Machine-learning estimates, not calculations

[ML-estimated r2SCAN+rVV10] F-43m BN(110) on R-3m CdCN2(01-12): interfacial work of separation = 1.6 J m⁻²
[ML-estimated r2SCAN+rVV10] P2_1/c MoO2(10-1)/Pm-3m HoRh(110): interfacial work of separation = 2.78 J m⁻²
[ML-estimated r2SCAN+rVV10] Pm-3m YAg(110)/I-42d CuInTe2(110) (remark: this method failed a lab check: work of separation): interfacial work of separation = 1.66 J m⁻²
[ML-estimated r2SCAN+rVV10] Pmn2_1 Cu2CdSiS4(010)/R-3m Sb2Te3(0001): interfacial work of separation = 0.29 J m⁻²
[ML-estimated r2SCAN+rVV10] R-3m Bi3Se4(0001)/Fm-3m K2S(111) (remark: this method failed a lab check: work of separation): interfacial work of separation = 0.23 J m⁻²
[ML-estimated r2SCAN+rVV10] P63/mmc Ru(0001) on C2/m CoGe(110): interfacial work of separation = 4.32 J m⁻²
[ML-estimated r2SCAN+rVV10] R3m NiS(11-20) on F-43m BN(110) (remark: this method failed a lab check: work of separation): interfacial work of separation = 0.39 J m⁻²
[ML-estimated r2SCAN+rVV10] I4/mcm CoSn2(110)/Pm-3m Pd3Sn(100): interfacial work of separation = 2.98 J m⁻²
[ML-estimated r2SCAN+rVV10] Pm-3m NdB6(111) on Fd-3m Fe3O4(111): interfacial work of separation = 2.55 J m⁻²
[ML-estimated r2SCAN+rVV10] P6_3/mmc PtSn(10-10)/P6_3/mmc Zr3Al3C5(0001): interfacial work of separation = 2.12 J m⁻²
[ML-estimated r2SCAN+rVV10] Pt(001) on PtSi(111) (MnP structure) (remark: this method has passed no lab check, and failed one on pairs that react): interfacial work of separation = 3.89 J m⁻²
[ML-estimated r2SCAN+rVV10] Fm-3m Na2O(111)/F-43m BP(111)B: interfacial work of separation = 1.44 J m⁻²
[ML-estimated r2SCAN+rVV10] Fm-3m ThN(100)/Fm-3m NbC(100): interfacial work of separation = 2.19 J m⁻²
[ML-estimated r2SCAN+rVV10] P4mm PbTiO3(100)/R-3m Ba2NF(10-14): interfacial work of separation = 3.04 J m⁻²
[ML-estimated r2SCAN+rVV10] P63/mmc Be(0001) on Pm-3m TiRu(110): interfacial work of separation = 4.12 J m⁻²
[ML-estimated r2SCAN+rVV10] Fm-3m Pb(111)/P4/mmm Ba2Nb5O9(001): interfacial work of separation = 0.86 J m⁻²
[ML-estimated r2SCAN+rVV10] P6_3/mmc Ti(0001)/P4/mmm TaRu(101): interfacial work of separation = 4.67 J m⁻²
[ML-estimated r2SCAN+rVV10] Pa-3 MgSe2(110) on P42/m PdS(110): interfacial work of separation = 0.73 J m⁻²
[ML-estimated r2SCAN+rVV10] P-3m1 Co2AlSi2(01-11)/I4/mmm Ba2PbO4(001) (remark: this method failed a lab check: work of separation): interfacial work of separation = 1.46 J m⁻²
[ML-estimated r2SCAN+rVV10] R-3m B6P(10-11) on F-43m SiC(110): interfacial work of separation = 4.63 J m⁻²
[ML-estimated r2SCAN+rVV10] I4/mcm Ta2Ni(110) on Pm-3m PrMg(111): interfacial work of separation = 3.13 J m⁻²
[ML-estimated r2SCAN+rVV10] Pm-3m VTc(110)/Pm-3m YPd3(110): interfacial work of separation = 4.37 J m⁻²
[ML-estimated r2SCAN+rVV10] P4_2/mnm SnO2(110)/I4/mmm CaO2(001): interfacial work of separation = 0.81 J m⁻²
[ML-estimated r2SCAN+rVV10] Pm-3m SrMg(100) on Fm-3m PbTe(100) (remark: this method failed a lab check: work of separation): interfacial work of separation = 1.13 J m⁻²
[ML-estimated r2SCAN+rVV10] Im-3m V(110)/R-3m B(10-11) (remark: this method failed a lab check: work of separation): interfacial work of separation = 5.19 J m⁻²
[ML-estimated r2SCAN+rVV10] P4/nmm ZrS(001)/Fm-3m BaSe(100) (remark: this method failed a lab check: work of separation): interfacial work of separation = 0.41 J m⁻²
[ML-estimated r2SCAN+rVV10] F-43m GaSb(110)/P-3m1 ZrS2(0001): interfacial work of separation = 0.21 J m⁻²
[ML-estimated r2SCAN+rVV10] Fm-3m KCl(100)/Pnma SrIn2O4(001): interfacial work of separation = 0.58 J m⁻²
[ML-estimated r2SCAN+rVV10] Fm-3m ZrB12(110) on P2/c InNbO4(110) (remark: this method failed a lab check: work of separation): interfacial work of separation = 2.5 J m⁻²
[ML-estimated r2SCAN+rVV10] Fm-3m Co2FeAl(100)/Fm-3m AgBr(100) (remark: this method failed a lab check: work of separation): interfacial work of separation = 1.46 J m⁻²
[ML-estimated r2SCAN+rVV10] Fm-3m InTe(110) on P42/m PdS(100) (remark: this method failed a lab check: work of separation): interfacial work of separation = 0.99 J m⁻²
[ML-estimated r2SCAN+rVV10] P4/nmm ThOS(001)/F-43m InP(110): interfacial work of separation = 0.78 J m⁻²